ML estimates for real and hypothetical materials

We ran ML-r2SCAN on a-SiO2/YO_x/a-HfO2 (remark: a learned potential made the glass; this method failed a lab check; the HfO2 is largely crystalline) and found that its shift in threshold voltage is -0.389 V.

When the a-SiO2/a-HfO2 interface with Sc–Ge oxide interlayer (cation ratio 50:50) is calculated with ML-r2SCAN (remark: a learned potential made the glass; this method failed a lab check; the HfO2 is largely crystalline), the shift in threshold voltage is -0.084 V.

When the a-SiO2/a-HfO2 interface with As–Ce oxide interlayer (cation ratio 75:25) is calculated with ML-r2SCAN (remark: a learned potential made the glass; this method failed a lab check; the HfO2 is largely crystalline), the shift in threshold voltage is -0.508 V.

We ran ML-r2SCAN on the a-SiO2/a-HfO2 interface with Ac–Ca oxide interlayer (cation ratio 50:50) (remark: a learned potential made the glass; this method failed a lab check; the HfO2 is largely crystalline) and found that its shift in threshold voltage is -0.766 V.